Co6Ge5(20-1) slab [C2/m] / ML-r2SCAN / surface energy 1.5 J/m^2
CaZnF4 (112) [I41/a] covered by K2O (111) [Fm-3m] / ML-r2SCAN+rVV10 with HSE06 band edges / valence band discontinuity ΔEv (positive if higher in K2O) 6.0 eV
Li3ScSe3(001) slab [P21/m] / ML-r2SCAN+rVV10 / E_vac − E_VBM 5.0 eV
K3(CO3)F [R-3c], nitrogen substituting for oxygen (N_{O}), at the chemical potential limit most favorable to the defect / ML-r2SCAN with HSE06 band edges (remark: further charges may be stable) / formation energy with the Fermi level at midgap 1.9 eV
CrRe4OsC2 [P2/m] / ML-r2SCAN / predicted band gap 0.0 eV
Ba2AgSb [Fm-3m], Mo on Sb's site, in the growth that favours it most / ML-r2SCAN+rVV10 with HSE06 band edges (remark: further charges may be stable) / formation energy with the Fermi level at midgap 3.3 eV
ordered Cs0.2Rb0.8H(103) slab [Immm] / ML-r2SCAN / E_vac − E_VBM 3.3 eV
Mg16Zr144InZn15 [R3m] / ML-r2SCAN / predicted band gap 0.0 eV
LaCdPSe [P-3m1] / ML-r2SCAN and r2SCAN+rVV10 / static dielectric constant 16
In2GeSe4 [Pnma], 300 K / ML-r2SCAN / κ_lat without phonon-isotope scattering 1.5 W/(m·K)
Y2Be2ZrO7 [P-421m], tungsten substituting for yttrium (W_{Y}) / ML-r2SCAN with HSE06 band edges (remark: further charges may be stable) / charge-state transition level (+/0) referenced to the VBM 4.0 eV
Lu2O3 (100) [Ia-3] covered by Ag3AsS4 (010) [Pmn21], lattice match 2 / ML-r2SCAN+rVV10 with HSE06 band edges / valence band discontinuity ΔEv (positive if higher in Ag3AsS4) 1.5 eV
Sr3Pt4Sb2 [C2/m] / ML-r2SCAN / ωp 3.2 eV
CaZrB6O12 [R3m] / ML-r2SCAN / hole eff. mass 5 m0
β-Al0.75Ga1.25O3/β-Al0.75In0.25GaO3 on β-Ga2O3(010) / an ML model of a dielectric-dependent hybrid with spin–orbit coupling (remark: this method failed a lab check) / valence band discontinuity ΔEv (positive if higher in β-Al0.75Ga1.25O3) 0.0 eV
a-As0.37Te0.19Se0.44 / ML-r2SCAN with HSE06's shift (remark: a learned potential made the glass; this method failed a lab check) / predicted optical gap E_opt from Tauc extrapolation 1.2 eV
amorphous silicon boron oxynitride (B/(Si+B) = 0.17, N/(N+O) = 0.32) / ML-r2SCAN (remark: a learned potential made the glass) / static relative permittivity 4.9
BaSrRu2Si2 [P4mm] / ML-r2SCAN+rVV10 / predicted band gap 0.0 eV
ThTa2AlB4 [P63/mmc] / ML-r2SCAN / predicted band gap 0.0 eV
KSi2 [P-3m1] / ML-r2SCAN / B0 38 GPa
PdAsSb [F-43m] / ML-r2SCAN+rVV10 / modulus of elasticity in shear 21 GPa
AsS3 [P21/m] / ML-HSE06 / ε_inf 5.6
a-As0.1Se0.76S0.14 / ML-HSE06 (remark: a learned potential made the glass) / predicted band gap (tail states excluded) 2.3 eV
CaErPt2(111) slab [P4/mmm] / ML-r2SCAN / surface energy 1.1 J/m^2